# A fitted model's guesses (not simulated directly)

[ML-r2SCAN] ScAu2Ga (Fm-3m): electrical resistivity at 300 K = 37.3 micro-ohm cm